* RbSb2 (C2/m), Se substituting for Sb (Se_{Sb}), growth conditions giving the lowest defect formation energy: ML-r2SCAN+rVV10 with HSE06 band edges (remark: further charges may be stable) defect formation energy of the -1 charge state for E_F at the valence band edge 1.4 eV